Properties predicted by machine learning for materials that may not exist (not first-principles results):

Calculations on LiPo4Te3 (space group P3121) with ML-DFT-HSE06 yield an estimated band gap of 0.00 eV.
Calculations on C2TeSe (space group R-3m) with ML-DFT-HSE06 yield an estimated band gap of 0.29 eV.